Estimated by a model fitted to DFT

[estimated HSE06] rock-salt MgO, substitutional P on the Mg site directly beside Be substituting for Mg: binding energy (positive if they attract) (between neutral defects) = 1.03 eV
[ML-HSE06] silicon, Pd on Si's site next to interstitial Be: complex binding energy with E_F at the valence band's top = 0.3 eV
[ML-predicted HSE06] zinc-blende ZnS, F on S's site next to P on S's site: binding energy (positive if they attract) (between neutral defects) = 2.93 eV
[ML-estimated HSE06] cubic BAs, Zr at a site normally held by B in the first coordination shell of Mn at an interstitial site: fixed-charge binding energy for Zr_B(+1) + Mn_i(+1) → Zr_B–Mn_i(+2) = -0.12 eV
[surrogate HSE06] α-Ge, substitutional Sb on the Ge site in the first coordination shell of a single Mn interstitial: binding energy in the neutral charge state = 0.16 eV
[surrogate HSE06] zinc-blende GaAs in F-43m, Cu at a site normally held by Ga directly beside Fe substituting for Ga: charge-conserving binding energy for Cu_Ga(-1) + Fe_Ga(0) → Cu_Ga–Fe_Ga(-1) = 0.17 eV
[ML-estimated HSE06] ZrSiO4 in I41/amd, nearest-neighbour configuration of the Ti-on-Zr substitution and one Ca atom in place of a host Zr atom: binding energy for Ca_Zr(-2) + Ti_Zr(0) → Ca_Zr–Ti_Zr(-2) = 0.25 eV
[ML-HSE06] molybdenite (MoS2) in P63/mmc, nearest-neighbour configuration of La at a site normally held by Mo and substitutional Cu on the Mo site: stabilization energy of the pair in Cu_Mo(-1) + La_Mo(-1) → Cu_Mo–La_Mo(-2) = 0.59 eV
[ML-HSE06] rutile TiO2 in P42/mnm, Al_Ti-Be_Ti complex: binding energy for Al_Ti(-1) + Be_Ti(0) → Al_Ti–Be_Ti(-1) = 0.43 eV
[ML-estimated HSE06] hexagonal GaN, Ag_Ga-Fe_Ga complex: binding energy with the Fermi level at mid-gap = 0.31 eV
[estimated HSE06] monoclinic HfO2 in P21/c, Nb on Hf's site next to Ti on Hf's site: binding energy (positive if they attract) (Nb_Hf(+1) + Ti_Hf(-1) → Nb_Hf–Ti_Hf(0)) = 0.34 eV
[ML-estimated HSE06] InGaZnO4 in P2/m, V_O vacancy beside Sc replacing an In atom, an ordered alloy: binding energy in the neutral charge state = -0.22 eV